ML-r²SCAN+rVV10 with HSE06 band edges gives Pnnm CrB4(100) on Fm-3m PbS(100) (remark: this method failed a lab check) an E_c − E_F at the interface of 0.0 eV.

ML-r²SCAN predicts that Ba3Zn6In2Ni5F36 (Pnma) has an ε(0) of 9.